Approximate values from a learned model for known or invented materials (not simulated directly).

| Crystal | Space group | Theory | DD-r2SCANH minimum direct gap minus fundamental gap [eV] |
|---|---|---|---|
| C10H10N2O3 | Cm, #8 | ML-DD-r2SCANH with spin-orbit coupling | 0.073 |
| LaAg2AlS4 | I222 | ML-DD-r2SCANH with spin-orbit coupling | 0.225 |
| MgSiO3 | Fd-3m, #227 | ML-DD-r2SCANH with spin-orbit coupling | 0.068 |
| Zn2InPN4 | I-4, #82 | ML-DD-r2SCANH with spin-orbit coupling | 0.392 |
| YAg2GaS4 | I222, #23 | ML-DD-r2SCANH with spin-orbit coupling | 0.320 |
| LiAlTiGeO6 | P1 | ML-DD-r2SCANH with spin-orbit coupling | 0.105 |
| GeW2O8 | C2/c | ML-DD-r2SCANH with spin-orbit coupling | 0.086 |
| HgZn2SeO2 | Cmc2_1, #36 | ML-DD-r2SCANH with spin-orbit coupling | 0.005 |